# Predictions of a model fitted to DFT for real and hypothetical materials (not calculations)

trigonal GeLi3Rh2 (space group P-3m1) by ML-GGA-PBEsol -> ρ(300 K) 8.1 micro-ohm cm
orthorhombic Ca2NaSi3 (space group Imm2) by ML-GGA-PBEsol -> ρ(300 K) 42.7 micro-ohm cm